1. BeAs2O4 (space group P42/mbc, tetragonal): ML-HSE06 estimated band-gap energy 4.58 eV
2. YScSe3 (space group I4cm): ML-r2SCAN, quasi-harmonic to first order α_V/3 at 300 K (r2SCAN) 10.4 10⁻⁶/K
3. WS2 (space group P63/mmc), Sc on W's site: ML-HSE06 (remark: further charges may be stable) acceptor level (−/0) above E_v 0.16 eV
4. AuSr in contact with ZrO2, with 7 O/nm² at the interface: ML-r2SCAN (remark: a learned potential made the glass) unrelaxed W_sep 3.03 J/m2
5. Ba2RuGe3 (space group P-62m): ML-r2SCAN+rVV10 shear modulus 23.6 GPa
6. bilayer of PdTe: ML-r2SCAN+rVV10 (remark: this method failed a lab check) work of separation 0.761 J/m2
7. AlInN2(100) (Pmc21) [wurtzite (11-20)]/MgGeAs2(100) (I-42d) heterointerface: ML-r2SCAN+rVV10 with HSE06 band edges valence band step from the substrate to the film -1.28 eV
8. bilayer of ScBiTe3: ML-r2SCAN+rVV10 (remark: this method failed a lab check) work of separation 0.286 J/m2
9. amorphous Fe79B11Ti10: ML-r2SCAN (remark: a learned potential made the glass) mass density ρ_m 7.14 g cm⁻³
10. glassy As14S75Si11: ML-r2SCAN+D3 (remark: a learned potential made the glass) formation energy -0.20 eV atom⁻¹
11. Ba5Sb4(001) (Cmce)/Ge4As2Te7(0001) (R-3m) interface: ML-r2SCAN+rVV10 (remark: this method failed a lab check) work of separation 0.53 J/m2
12. CaHfWO6 (space group P-31c): ML-r2SCAN average electron effective mass 3.2 m_e
13. BaHf3Mg4Ir (space group P21/m, monoclinic): ML-r2SCAN estimated band-gap energy 0.00 eV
14. GdHfGe (space group P4/nmm, tetragonal): ML-r2SCAN, quasi-harmonic to first order α_V/3 at 300 K (r2SCAN) 9.0 10⁻⁶/K
15. I4/mcm FeSn2(110) on Pm-3m Sr3BiN(110): ML-r2SCAN+rVV10 (remark: this method failed a lab check) work of separation 1.19 J/m2
16. ZrRh3(111) (Pm-3m) on top of P2O5(100) (Pnma): ML-r2SCAN+rVV10 with HSE06 band edges (remark: this method failed a lab check) n-type Schottky barrier 0.84 eV
17. largely disordered Y3Mo on amorphous Al2O3 with 2 O/nm² between them: ML-r2SCAN (remark: a learned potential made the glass; this method failed a lab check) effective work function (EWF) 3.23 eV
18. Rh(001) deposited on Y2O3(110) (bixbyite structure): ML-r2SCAN+rVV10 with HSE06 band edges n-type Schottky barrier 2.64 eV
19. Ba3Sn2 (space group P43212, tetragonal), substitutional copper impurity at the tin site: ML-r2SCAN with HSE06 band edges (remark: further charges may be stable) acceptor level (−/0) above E_v 0.43 eV
20. In0.0625Al0.625Ga0.3125N/In0.375Al0.625N on Al0.1875Ga0.8125N(10−10): ML-HSE06 + spin-orbit coupling (remark: this method failed a lab check) conduction band step from the first layer to the second layer -0.86 eV
21. P63/mmc Ti(0001) on P63/mmc Zr2N2S(0001): ML-r2SCAN+rVV10 (remark: this method failed a lab check) work of separation 3.90 J/m2
22. NbS3 (space group P21/c, monoclinic), substitutional chlorine impurity at the sulfur site: ML-DD-RSH-CAM (remark: further charges may be stable) acceptor level (−/0) above E_v 0.67 eV
23. ZrNbMn4 (space group R3m, rhombohedral): ML-r2SCAN estimated band-gap energy 0.00 eV
24. Ba4NaCr2Co7F28 (space group Cmc21, orthorhombic): ML-HSE06 high-frequency dielectric constant 2.38